Estimates only: a machine-learned model predicted what each named method would give, and no value below is a calculation or measurement. Some random noise has been added.

Property: bulk-to-interface segregation energy; system: Al on a host lattice site at the boundary between SiGe(110) and a film of GdSi (remark: an idealized interface); surrogate r2SCAN value: -0.3 eV.
If you need the segregation energy (energy change on moving the dopant from inside the semiconductor to its most stable interface site) for a single Co interstitial placed at the amorphous Zr0.9Al0.1O1.95-on-Si(001) interface (remark: an idealized interface; a learned potential made the glass), surrogate r2SCAN gives about -0.4 eV.
The surrogate r2SCAN prediction for the segregation energy (negative when the best interface site is more stable than a site inside the semiconductor) of substitutional Se on the Si site at the Si(110) face beneath a layer of Sc3RuC4 (relaxed from COD 4302610) (remark: an idealized interface) is about -2.9 eV.
[surrogate r2SCAN] The interfacial segregation energy (energy at the preferred interface site, taking the semiconductor interior as zero) for the ZrGe2/SiGe(110) heterointerface hosting interstitial Na (remark: an idealized interface) is -1.7 eV.
Density functional theory with surrogate r2SCAN puts the segregation energy (minimum dopant energy over interface sites minus its energy within the semiconductor) for an interface between amorphous TiZrO4 and Ge(001) containing substitutional Si (remark: an idealized interface; a learned potential made the glass) at -1.7 eV.
Question: For the As_Ge substitutional defect at the interface of Ge(110) with an overlayer of HfGe (remark: an idealized interface), what is the dopant segregation energy (positive if the dopant prefers the semiconductor interior to every interface site) in surrogate r2SCAN? Answer: -1.31 eV.
